tetragonal Zn$_{2}$Sc$_{5}$B$_{2}$ (I4/mmm) was studied in ML-r²SCAN, where its imaginary dielectric function ε$_{2}$ (interband only) at 1.25 eV equals 24.6.
Within ML-r²SCAN, monoclinic Co$_{7}$Ge$_{8}$ (P2/m) is found to have an imaginary dielectric function ε$_{2}$ (interband only) at 1.25 eV of 24.1.
Within ML-r²SCAN, cubic AlRuNiCr (F$\bar{4}$3m) is found to have an imaginary dielectric function ε$_{2}$ (interband only) at 1.25 eV of 30.5.
Within ML-r²SCAN, monoclinic Pd$_{5}$CaSb (C2/m) is found to have an imaginary dielectric function ε$_{2}$ (interband only) at 1.25 eV of 28.5.